Estimates from a network trained on simulations for real and hypothetical materials (not first-principles results)

Q: What does an ML model of a dielectric-dependent hybrid+SOC give for PbGeO3/Sr0.5Pb0.5Sn0.75Ge0.25O3 on SrTiO3(001) (remark: this method failed a lab check)?
A: The valence band offset of PbGeO3 with respect to Sr0.5Pb0.5Sn0.75Ge0.25O3 is 0.18 eV.

Task: estimate the ML model of a dielectric-dependent hybrid+SOC result for the junction between LaSc0.75Al0.25O3 and SrHf0.25Zr0.75O3, pseudomorphic on LaGa0.75Sc0.25O3(001) (remark: this method failed a lab check).
Answer: valence band offset of LaAl0.25Sc0.75O3 with respect to SrZr0.75Hf0.25O3 0.54 eV

Task: estimate the ML model of a dielectric-dependent hybrid+SOC result for the junction between Ca0.5Sr0.5HfO3 and PbTiO3, pseudomorphic on SrTiO3(001) (remark: this method failed a lab check).
Answer: valence band offset of Sr0.5Ca0.5HfO3 with respect to PbTiO3 -1.53 eV

Q: What does an ML model of a dielectric-dependent hybrid+SOC give for NaNb0.75Sb0.25O3/PbSnO3 on SrTiO3(001) (remark: this method failed a lab check)?
A: The valence band offset of NaNb0.75Sb0.25O3 with respect to PbSnO3 is -0.87 eV.

Q: What does an ML model of a dielectric-dependent hybrid+SOC give for PbTiO3/KNb0.25Sb0.75O3 on MgSnO3(001) (remark: this method failed a lab check)?
A: The valence band offset of PbTiO3 with respect to KNb0.25Sb0.75O3 is 1.63 eV.

Task: estimate the ML model of a dielectric-dependent hybrid+SOC result for the junction between β-Ga1.5In0.5O3 and β-Al1.5In0.25Ga0.25O3, pseudomorphic on β-Al0.5In0.25Ga1.25O3(010) (remark: this method failed a lab check).
Answer: valence band offset of β-In0.5Ga1.5O3 with respect to β-Al1.5In0.25Ga0.25O3 0.24 eV

Q: What does an ML model of a dielectric-dependent hybrid+SOC give for the junction between BaTi0.5Hf0.5O3 and BiY0.5Ga0.5O3, pseudomorphic on PrScO3(001) (remark: this method failed a lab check)?
A: The valence band offset of BaHf0.5Ti0.5O3 with respect to BiGa0.5Y0.5O3 is -0.96 eV.

Task: estimate the ML model of a dielectric-dependent hybrid+SOC result for SrZr0.75Sn0.25O3/Sr0.5Ca0.5ZrO3 on NaNbO3(001) (remark: this method failed a lab check).
Answer: valence band offset of SrZr0.75Sn0.25O3 with respect to Sr0.5Ca0.5ZrO3 -0.07 eV

Q: What does an ML model of a dielectric-dependent hybrid+SOC give for the junction between AgNb0.75Ta0.25O3 and KNbO3, pseudomorphic on SrTiO3(001) (remark: this method failed a lab check)?
A: The valence band offset of AgTa0.25Nb0.75O3 with respect to KNbO3 is 0.80 eV.

Q: What does an ML model of a dielectric-dependent hybrid+SOC give for the junction between β-Ga1.75In0.25O3 and β-AlGa0.5In0.5O3, pseudomorphic on β-Al1.25In0.5Ga0.25O3(−201) (remark: this method failed a lab check)?
A: The valence band offset of β-In0.25Ga1.75O3 with respect to β-AlIn0.5Ga0.5O3 is -0.07 eV.

Task: estimate the ML model of a dielectric-dependent hybrid+SOC result for the junction between Pb0.5Ba0.5ZrO3 and NaSbO3, pseudomorphic on Ca0.5Pb0.5HfO3(001) (remark: this method failed a lab check).
Answer: valence band offset of Ba0.5Pb0.5ZrO3 with respect to NaSbO3 1.15 eV

Task: estimate the ML model of a dielectric-dependent hybrid+SOC result for the junction between β-Ga2O3 and β-Ga1.75Al0.25O3, pseudomorphic on β-Al1.5Ga0.5O3(−201) (remark: this method failed a lab check).
Answer: valence band offset of β-Ga2O3 with respect to β-Al0.25Ga1.75O3 0.03 eV